Approximate values from a learned model for known or invented materials (not first-principles results).

Q: What does ML-HSE06 hybrid DFT give for NbRhO4 (space group P-42_1m, #113)?
A: The optical dielectric constant is 6.7.

Q: What does an ML model of the study of adsorption in HSE06 (starting from r²SCAN's structures) give for a (102)-oriented surface of RuCo2ScC (space group P4/mmm, #123)?
A: The DFT-HSE06 adsorption energy of atomic hydrogen is -1.1 eV.

Task: estimate the ML-r²SCAN with HSE06 band edges result for the Ba_K defect in HfKS2F (space group P2_1/m, #11) (at the chemical potential limit most favorable to the defect) (remark: further charges may be stable).
Answer: midgap formation energy -0.9 eV

Task: estimate the ML-r2SCAN meta-GGA result for Ru2Cu8Co4Zn2V (space group P3, #143).
Answer: plasma frequency ω_p 3.3 eV

Task: estimate the ML-r2SCAN meta-GGA result for amorphous Ta72Mg28 alloy (remark: a learned potential made the glass).
Answer: mass density (ρ) 11.9 g/cc

Q: What does ML-r2SCAN meta-GGA give for Tc2YSi2 (space group I4/mmm, #139)?
A: The plasma frequency ω_p is 4.5 eV.

Task: estimate the ML-HSE06 hybrid DFT result for Ba8Ta14WTcO48 (space group P-6m2).
Answer: estimated bandgap 3.2 eV

Q: What does ML-r²SCAN+U+rVV10 give for CuGeF6 (space group Cmc2_1, #36)?
A: The electron band mass is 15 m_e.